According to ML-r²SCAN+rVV10, amorphous Al35Zn33Sn32 oxide (remark: a learned potential made the glass) has an E of 126 GPa. At the ML-DFT-r2SCAN level, a (110) slab of intermetallic VW2Co (P-1) shows an E_vac − EF of 4.43 eV. According to ML-r²SCAN with HSE06 band edges, a missing Ta atom (VTa) in thoreaulite (SnTa2O6) (in the growth that favours it most) (remark: further charges may be stable) has a defect formation energy E^f for a mid-gap Fermi level of 3.58 eV. At the ML-r²SCAN with HSE06's shift level, melt-quenched amorphous Sb22Te22Se56 (at.%) (remark: a learned potential made the glass; this method failed a lab check) shows a predicted E_Tauc of 0.90 eV. At the ML-r²SCAN+rVV10 with HSE06 band edges level, cubic ZnSe(110) contacted by cubic Co2MnSn(110) (remark: this method failed a lab check) shows an n-type Schottky barrier height of 0.43 eV. According to ML-DFT-r2SCAN, Sc2Zr2O7 (C2/c) has a shear modulus of 42.7 GPa. According to ML-RPBE, a (10-1) slab of barium platinum tin arsenide BaPt2SnAs (P21/m) has a carbon adsorption energy calculated with the RPBE functional of 3.55 eV. At the ML-r²SCAN and r²SCAN+rVV10 level, CaMgGe2S6 (I-43m) shows a static εr of 9.8. According to ML-r²SCAN+rVV10, the (11-1) surface of AuN9S (P21/c) has a specific surface energy of 0.17 J m⁻². At the ML-DFT-r2SCAN level, intermetallic NbCoAuZn (I4/mmm) shows a bulk modulus B0 of 164 GPa. At the ML-DFT-r2SCAN level, NaSc4N3 (R-3m) shows an intraband plasma frequency of 2.84 eV. According to ML-DFT-r2SCAN, a (30-2) slab of Rb2Sb4S7 (P21/c) has a specific surface energy of 0.20 J m⁻². According to ML-DFT-r2SCAN, Cs2Na(NH2)3 (P42/m) has an electronic dielectric permittivity εel (r2SCAN meta-GGA) of 2.81. According to ML-DFT-r2SCAN, a (110) slab of CsXeF7 (P213) has an ionization potential (IP) of 8.89 eV. According to ML-DFT-r2SCAN, the crystalline Zr3Cd/amorphous HfSiO4 interface (remark: a learned potential made the glass; this method failed a lab check) has an effective gate work function φm,eff of 3.92 eV. At the ML-DFT-r2SCAN level, melt-quenched amorphous Se57S43 (at.%) (remark: a learned potential made the glass) shows a static k value of 6.29. According to ML-r²SCAN+rVV10 with HSE06 band edges, a native K interstitial (K(i)) in potassium gadolinium sulfide KGdS2 (P4/nbm) (remark: further charges may be stable) has an ε(+/0) − Ev of 3.02 eV. At the ML-r²SCAN+rVV10 level, a neutral missing In atom (VIn) in Y4In2TeSe (P-43m) (In-rich) shows an E_f of 1.67 eV. According to ML-r²SCAN+rVV10, Mg3Te2Se (R-3m) has a predicted band gap of 1.52 eV. According to ML-HSEsol, Cu2Si6SnTeS11 (P-1) has an ε∞ of 5.77. At the ML-DFT (LDA) level, the (010) surface of InTiWN2 (Cmcm) shows a specific surface energy of 0.73 J m⁻². At the ML-DFT-r2SCAN level, a (001) slab of intermetallic V2MnGa (Immm) shows a specific surface energy of 2.01 J m⁻². According to ML-DD-RSH-CAM, a Hg-on-S antisite (HgS) in Hg2S2O7 (P2) (remark: further charges may be stable) has an ε(+/0) − Ev of 2.09 eV. At the ML-HSE06 on a learned potential's paths level, K vacancy diffusion in K2CdSiSe2S2 (C2) (ion charge: 1, path: the easiest) shows an activation energy for migration of 0.37 eV. According to ML-DFT-r2SCAN, amorphous Si69Y17Ti14 oxynitride with 8% N (remark: a learned potential made the glass) has an energy of formation per atom of -2.92 eV/atom. At the ML-DFT-r2SCAN level, a (011) slab of niobium vanadium oxide NbVO5 (Pmn21) shows a specific surface energy of 0.67 J m⁻². At the ML-HSE06+SOC level, the GaP0.25As0.75/Ge0.5Si0.5 interface grown on Si(001) (remark: this method failed a lab check) shows a hole barrier from the first layer into the second layer of -0.16 eV. According to ML-DFT-HSE06, a (0001) slab of ScTiSbO6 (P-31c) (from the bulk band edges) has an ionization potential (IP) of 9.58 eV. According to ML-r²SCAN with HSE06's shift, amorphous Ba51Cu31La18 oxide (remark: a learned potential made the glass; this method failed a lab check) has a predicted E_Tauc of 3.71 eV. At the ML-DFT-r2SCAN level, RbAcP2S6 (P-1) shows a hole effective mass mh* of 2.14 mₑ. At the ML-DFT-r2SCAN level, CaSc2SiP4 (Pmc21) shows a hole effective mass mh* of 0.60 mₑ. At the ML-r²SCAN+rVV10 level, I41/amd TiO2(101) on Fm-3m PbTe(110) (remark: this method failed a lab check) shows a W_sep of 0.35 J m⁻².